- Ga0.625In0.375As/GaSb0.375As0.625 interface, coherently strained to (001)-oriented InP: ML-HSE06+SOC (remark: this method failed a lab check) conduction band step from In0.375Ga0.625As to GaAs0.625Sb0.375 0.34 eV
- AlAs/Ga0.5625Al0.4375As interface, coherently strained to (001)-oriented InP: ML-HSE06+SOC (remark: this method failed a lab check) conduction band step from AlAs to Al0.4375Ga0.5625As 0.05 eV
- CdSe/In0.125Al0.6875Ga0.1875Sb interface, coherently strained to (001)-oriented Zn0.125Cd0.875Se: ML-HSE06+SOC (remark: this method failed a lab check) conduction band step from CdSe to In0.125Al0.6875Ga0.1875Sb 1.17 eV
- Cd0.4375Hg0.5625Se/CdSe0.4375S0.5625 interface, coherently strained to (001)-oriented ZnTe: ML-HSE06+SOC (remark: this method failed a lab check) conduction band step from Hg0.5625Cd0.4375Se to CdS0.5625Se0.4375 0.75 eV
- In0.1875Al0.0625Ga0.75As0.4375P0.5625/CdS0.0625Se0.375Te0.5625 interface, coherently strained to (001)-oriented Al0.1875Ga0.8125P: ML-HSE06+SOC (remark: this method failed a lab check) conduction band step from In0.1875Al0.0625Ga0.75As0.4375P0.5625 to CdS0.0625Se0.375Te0.5625 -0.85 eV
- In0.25Ga0.75N/In0.375Al0.5625Ga0.0625N on In0.0625Al0.9375N(0001): ML-HSE06+SOC (remark: this method failed a lab check) conduction band step from In0.25Ga0.75N to In0.375Al0.5625Ga0.0625N 0.21 eV
- ZnTe0.75Se0.25/Ga0.1875Al0.8125Sb interface, coherently strained to (001)-oriented ZnTe: ML-HSE06+SOC (remark: this method failed a lab check) conduction band step from ZnSe0.25Te0.75 to Al0.8125Ga0.1875Sb 0.21 eV
- In0.8125Al0.1875As0.1875P0.8125/In0.25Ga0.75As0.5625P0.4375 interface, coherently strained to (001)-oriented InP: ML-HSE06+SOC (remark: this method failed a lab check) conduction band step from In0.8125Al0.1875As0.1875P0.8125 to In0.25Ga0.75As0.5625P0.4375 -0.17 eV
- Zn0.25Cd0.75Se/Al0.4375Ga0.5625As0.3125Sb0.6875 on GaSb(110): ML-HSE06+SOC (remark: this method failed a lab check) conduction band step from Zn0.25Cd0.75Se to Al0.4375Ga0.5625As0.3125Sb0.6875 0.71 eV
- ZnO/In0.0625Al0.3125Ga0.625N interface, coherently strained to (0001)-oriented ZnO: ML-HSE06+SOC (remark: this method failed a lab check) conduction band step from ZnO to In0.0625Al0.3125Ga0.625N 0.49 eV
- GaP0.5As0.5/Ga0.5In0.5P interface, coherently strained to (001)-oriented GaAs: ML-HSE06+SOC (remark: this method failed a lab check) conduction band step from GaAs0.5P0.5 to In0.5Ga0.5P -0.10 eV
- Ga0.9375Al0.0625Sb/In0.4375Ga0.5625As0.3125Sb0.6875 interface, coherently strained to (001)-oriented GaAs: ML-HSE06+SOC (remark: this method failed a lab check) conduction band step from Al0.0625Ga0.9375Sb to In0.4375Ga0.5625As0.3125Sb0.6875 -0.27 eV
- Ge0.03125Si0.96875/Sn0.125Si0.875 interface, coherently strained to (001)-oriented Si: ML-HSE06+SOC (remark: this method failed a lab check) conduction band step from Si0.96875Ge0.03125 to Si0.875Sn0.125 -0.04 eV
- GaAs0.1875Sb0.8125/In0.9375Al0.0625As on InAs0.025P0.975(110): ML-HSE06+SOC (remark: this method failed a lab check) conduction band step from GaAs0.1875Sb0.8125 to In0.9375Al0.0625As -0.69 eV
- In0.5Al0.0625Ga0.4375As/GaP0.5625As0.4375 interface, coherently strained to (001)-oriented InP: ML-HSE06+SOC (remark: this method failed a lab check) conduction band step from In0.5Al0.0625Ga0.4375As to GaAs0.4375P0.5625 0.38 eV
- Ga0.6875Al0.3125N/Zn0.8125Cd0.1875O interface, coherently strained to (10−10)-oriented ZnO: ML-HSE06+SOC (remark: this method failed a lab check) conduction band step from Al0.3125Ga0.6875N to Cd0.1875Zn0.8125O -1.00 eV